# Approximate values from a learned model for possibly hypothetical materials

Calculations on Mg2CdSbPO8 (P2) with ML-r2SCAN shifted to the HSE06 gap yield a V_d of 50. Calculations on tetragonal PH5 (I4/m) with ML-r2SCAN+rVV10 shifted to the HSE06 gap yield a V_d of 36. Calculations on monoclinic Cu2Pr3La6Si2I3O17 (P21) with ML-r2SCAN shifted to the HSE06 gap yield a V_d of 25. With ML-r2SCAN shifted to the HSE06 gap, we obtain for BaSi2O2N2 (P21/c) a V_d of 48. Calculations on LiBC2O4F2·2H2O (P21/c) with ML-r2SCAN+rVV10 shifted to the HSE06 gap yield a V_d of 59. Calculations on monoclinic Y2PbBr8 (C2/m) with ML-r2SCAN+rVV10 shifted to the HSE06 gap yield a V_d of 20. Calculations on triclinic C11Cs16N4O (P-1) with ML-r2SCAN+rVV10 shifted to the HSE06 gap yield a V_d of 9. Calculations on trigonal AgNaCF6 (P312) with ML-r2SCAN shifted to the HSE06 gap yield a V_d of 83. With ML-r2SCAN shifted to the HSE06 gap, we obtain for trigonal NbSr2CsO5 (P-3m1) a V_d of 35. With ML-r2SCAN+rVV10 shifted to the HSE06 gap, we obtain for rhombohedral LuCsS2 (R-3m) a V_d of 17. Calculations on rhombohedral GdPrO2F2 (R-3m) with ML-r2SCAN shifted to the HSE06 gap yield a V_d of 57. Calculations on Cs3LaY2O6 (C2/m) with ML-r2SCAN shifted to the HSE06 gap yield a V_d of 34. With ML-r2SCAN+rVV10 shifted to the HSE06 gap, we obtain for triclinic Ge7H6ClNO4S (P-1) a V_d of 14. Calculations on NaY(SO4)2 (P-3) with ML-r2SCAN shifted to the HSE06 gap yield a V_d of 70. With ML-r2SCAN+rVV10 shifted to the HSE06 gap, we obtain for K3TlI4 (I4/mmm) a V_d of 14. With ML-r2SCAN+rVV10 shifted to the HSE06 gap, we obtain for monoclinic SiH4FMgNa3O7P2 (P21/m) a V_d of 74. Calculations on triclinic AlY7O12 (P-1) with ML-r2SCAN shifted to the HSE06 gap yield a V_d of 47. With ML-r2SCAN+rVV10 shifted to the HSE06 gap, we obtain for triclinic Ba(PF6)2 (barium hexafluorophosphate) (P1) a V_d of 124. With ML-r2SCAN shifted to the HSE06 gap, we obtain for monoclinic Ta2As2WO13 (C2) a V_d of 29. Calculations on P4O6S4 (I-4c2) with ML-r2SCAN+rVV10 shifted to the HSE06 gap yield a V_d of 31. With ML-r2SCAN+rVV10 shifted to the HSE06 gap, we obtain for orthorhombic Ca2SrBaO4 (Imma) a V_d of 34. Calculations on V4CuNiP2O14 (C2/c) with ML-r2SCAN+U shifted to the HSE06 gap yield a V_d of 11. Calculations on orthorhombic LiGaBr4 (lithium tetrabromogallate) (Pnna) with ML-r2SCAN+rVV10 shifted to the HSE06 gap yield a V_d of 30. With ML-r2SCAN shifted to the HSE06 gap, we obtain for KC2N3 (P21/c) a V_d of 27.